Estimates for ideal, clean interfaces

- Pm-3m VRh3(100) on P-6m2 MoP(0001): estimated r²SCAN+rVV10 work per unit area to separate the interface into two free surfaces 5.85 J/m²
- PtSe2 (0001)/CoSi (111) interface: estimated r²SCAN+rVV10 work per unit area to separate the interface into two free surfaces 2.23 J/m²